Task: estimate the ML-r²SCAN result for monoclinic terbium metaborate (TbB3O6) [C2/c, no. 15].
Answer: me* 2.40 m_0

Q: What does ML-DD-RSH-CAM give for F on Te's site in CdTe [P21/c] (remark: further charges may be stable)?
A: The ε(+1/0) − Ev is 1.53 eV.

Task: estimate the ML-r²SCAN with HSE06 band edges result for YSe on Si(001), with segregated In (remark: this method failed a lab check).
Answer: φBn 0.51 eV

Q: What does ML-r²SCAN+rVV10 give for the (100) surface of Tl3TaTe4 [I-43m]?
A: The surface energy σ is 0.26 J m-2.

Task: estimate the ML-r²SCAN result for a hexagonal Lu2MgN4Ta(10-12) slab [P-6m2, no. 187].
Answer: vacuum work function 3.18 eV

Task: estimate the ML-r²SCAN result for a neutral oxygen vacancy (V_O) in orthorhombic magnesium molybdate (MgMoO4) [Cmcm, no. 63] (O-rich regime).
Answer: formation enthalpy 5.02 eV

Q: What does ML-r²SCAN, quasi-harmonic to first order give for tetragonal Ag6Ca3P2Y3 [P4/nmm, no. 129]?
A: The r²SCAN orientation-averaged coefficient of linear thermal expansion at 300 K is 16.2 10⁻⁶/K.

Task: estimate the ML-r²SCAN result for MnCoPt6 [P4/mmm].
Answer: E_form -0.32 eV/atom

Q: What does ML-r²SCAN+rVV10, from the Fermi surface give for orthorhombic GePZr3 [Cmmm, no. 65]?
A: The ⟨ħω_p⟩ is 3.01 eV.

Q: What does ML-r²SCAN give for the (100) surface plane of orthorhombic tin monosulfide (SnS) [Pnma, no. 62]?
A: The ionization energy is 4.73 eV.

Task: estimate the ML-HSE06 on a learned potential's paths result for V_Te migration in rhombohedral bismuth telluride (Bi2Te3) [R-3m, no. 166] (ion charge: -2, path: the easiest).
Answer: E_mig 1.14 eV

Task: estimate the ML-r²SCAN result for an orthorhombic Au2Ge4Pd2Sr3(010) slab [Immm, no. 71].
Answer: vacuum work function 3.63 eV

Task: estimate the ML-r²SCAN result for tetragonal Mo5ReSi2 [P4mm, no. 99].
Answer: intraband plasma frequency 4.50 eV

Task: estimate the ML-HSE result for amorphous Ge0.56Si0.26Se0.18 (remark: a learned potential made the glass).
Answer: estimated bandgap without tail states 1.69 eV

Q: What does ML-r²SCAN and r²SCAN+rVV10 give for rhombohedral B2CS2Si [R-3m, no. 166]?
A: The clamped-ion dielectric permittivity ε(∞) is 6.64.

Q: What does ML-r²SCAN give for orthorhombic LaO6Sc3 [Cmc21, no. 36]?
A: The r2SCAN electronic dielectric constant is 4.53.

Task: estimate the ML-r²SCAN result for tetragonal CsF7Rb2Si [P4/mbm, no. 127].
Answer: E_form -3.33 eV/atom

Q: What does ML-r²SCAN+rVV10 give for trigonal ZrS2(0001) deposited on tetragonal Ba2ZrO4(110) (remark: this method failed a lab check)?
A: The work of separation is 0.45 J m-2.

Task: estimate the ML-HSE06 + SOC result for InAs1−xSbx (x = 0.125)/Si1−xSnx (x = 0.09375) grown on GaAs(110) (remark: this method failed a lab check).
Answer: CBO (Si0.90625Sn0.09375 relative to InAs0.875Sb0.125) 0.33 eV

Task: estimate the ML-r²SCAN+rVV10 result for Pnnm RuSb2(010) on Pm-3m CsHgF3(100) (remark: this method failed a lab check).
Answer: work of separation 1.36 J m-2

Task: estimate the ML-r²SCAN, quasi-harmonic to first order result for BeAl6Hg3S13 [Imma].
Answer: r²SCAN orientation-averaged coefficient of linear thermal expansion at 300 K 8.5 10⁻⁶/K

Task: estimate the ML-r²SCAN result for hexagonal B7BeHf4 [P-6m2, no. 187].
Answer: shear modulus G 239 GPa

Task: estimate the ML-r²SCAN+rVV10 with HSE06 band edges result for Ir(111) on MgWO4(010) (wolframite structure).
Answer: φBn 1.15 eV

Task: estimate the ML-r²SCAN result for tetragonal CuMn2Pt9 [P4/mmm, no. 123].
Answer: intraband plasma frequency 5.08 eV